Estimates from a network trained on simulations for known or invented materials (not simulated directly).

With ML-DD-RSH-CAM with spin-orbit coupling, we obtain for trigonal Sn2Ca2Li2Te5 (space group P-3m1) an estimated VBM–CBM gap of 1.21 eV.
With ML-HSE06, we obtain for orthorhombic NbCa3Ba4N8 (space group Cmce) an estimated VBM–CBM gap of 0.24 eV.
Calculations on monoclinic AuMnTe4 (space group C2/m) with ML-HSE06 yield an estimated VBM–CBM gap of 0.00 eV.
With ML-HSE06, we obtain for monoclinic Tc3P4Se4S12 (space group C2/c) an estimated VBM–CBM gap of 1.89 eV.
Calculations on triclinic GaIn3Ca2Cl16 (space group P-1) with ML-HSE06 yield an estimated VBM–CBM gap of 4.79 eV.
With ML-HSE06, we obtain for orthorhombic Y3BC3 (space group Cmcm) an estimated VBM–CBM gap of 0.14 eV.
Calculations on monoclinic RbSiGeBr6 (space group Cm) with ML-DD-RSH-CAM with spin-orbit coupling yield an estimated VBM–CBM gap of 3.76 eV.
With ML-HSE06, we obtain for Ca8Rh2Ag (space group Cm) an estimated VBM–CBM gap of 0.00 eV.
Calculations on TlGeVCl6 (space group P312) with ML-HSE06 yield an estimated VBM–CBM gap of 1.81 eV.
Calculations on KBa4F10 (space group I4/m) with ML-HSE06 yield an estimated VBM–CBM gap of 0.00 eV.
With ML-HSE06+D3, we obtain for B2S5 (space group C2/c) an estimated VBM–CBM gap of 2.71 eV.
Calculations on Cs24CaCd7I40 (space group I-4m2) with ML-HSEsol yield an estimated VBM–CBM gap of 3.68 eV.
Calculations on tetragonal ScCsBr2F2 (space group P4/mmm) with ML-HSE06 yield an estimated VBM–CBM gap of 5.00 eV.
Calculations on tetragonal YbLa2S4 (space group I-42d) with ML-G0W0 with spin-orbit coupling yield an estimated VBM–CBM gap of 1.17 eV.
Calculations on rhombohedral SnSc2CoO6 (space group R3) with ML-HSE06 yield an estimated VBM–CBM gap of 4.16 eV.
With ML-HSE06, we obtain for monoclinic PdHg16Si7O32 (space group Cm) an estimated VBM–CBM gap of 1.97 eV.